Estimated by a model fitted to DFT

- Si3N4, vacancy-mediated Br_N (V_N partner) [+3], β-phase: surrogate r2SCAN migration energy 4.68 eV
- CdTe (F-43m), molybdenum migration by the interstitial mechanism, zinc-blende, charge +2: ML-estimated r2SCAN migration energy 0.91 eV
- ZrO2 (P21/c), Pd on interstitial sites [+4], monoclinic: surrogate HSE06 migration barrier 3.35 eV
- WS2, interstitial Ga carrying total charge +3, bulk 2H: ML-estimated r2SCAN kinetic barrier to long-range diffusion 1.15 eV
- ZnTe (F-43m), W_Zn bound to a nearest-neighbour Zn vacancy carrying total charge +2, zinc-blende: ML-predicted r2SCAN migration barrier 1.79 eV
- 3C-SiC, W_i(+3): estimated r2SCAN diffusion barrier 2.17 eV
- zircon, ZrSiO4, interstitial Ge carrying total charge +4: surrogate r2SCAN long-range migration barrier 1.04 eV
- polar orthorhombic HfO2, 0 state of Fe_int: ML-estimated r2SCAN long-range migration barrier 1.78 eV
- zinc-blende ZnS, diffusion of interstitial vanadium, +2 charge state: estimated DFT-r2SCAN migration barrier 1.18 eV
- LiTaO3 (R3c), In on interstitial sites in the +1 charge state, rhombohedral: ML-predicted HSE06 migration barrier 1 eV
- Ga2O3, Co interstitial with charge +2, β-phase: estimated HSE06 migration enthalpy 0.34 eV
- silicon, Br(i) carrying total charge +3: ML-predicted r2SCAN migration barrier 1.89 eV
- anatase TiO₂ (I4₁/amd), migration of the vanadium interstitial, 2+ charge state: ML-DFT-HSE06 migration barrier 1.31 eV
- wurtzite ZnO, interstitially diffusing Pd, q = +2: estimated r2SCAN migration barrier 0.98 eV
- CaF2 (Fm-3m), Cl_F + V_F complex in charge state +1, fluorite-type: ML-predicted r2SCAN migration barrier 1.88 eV
- YF3 (Pnma), interstitial Ta carrying total charge +3, orthorhombic: ML-estimated r2SCAN kinetic barrier to long-range diffusion 1.91 eV
- GaP, Co(i) in charge state 0, zinc-blende: estimated r2SCAN migration enthalpy 0.44 eV
- Ge (Fd-3m), K on Ge moving with a neighbouring V_Ge [+1], diamond-cubic: ML-estimated r2SCAN diffusion barrier 1.93 eV
- zinc-blende ZnSe, Ti interstitial in the +1 charge state: ML-estimated HSE06 energy barrier for diffusion (excluding formation) 1.04 eV
- Cu2O (Pn-3m), Fe on interstitial sites in the +1 charge state, cuprite: ML-estimated r2SCAN migration energy 0.43 eV
- GaSb, interstitially diffusing Be carrying total charge +2, zinc-blende: ML-predicted r2SCAN migration barrier 0.51 eV
- AlAs (F-43m), He interstitial in charge state 0, zinc-blende: surrogate HSE06 diffusion barrier 0.85 eV
- orthorhombic NiSi, Mo_Si bound to a nearest-neighbour Si vacancy: estimated r2SCAN rate-limiting migration barrier 1.82 eV
- germania (#136), vanadium hopping between interstitial positions, rutile, singly positive: surrogate r²SCAN migration barrier 0.95 eV